Crystal  Symmetry  Functional  Mean electron mass [m_e]
Mg₂Bi₄LiO₄F₉  C2/c  ML-r²SCAN  0.73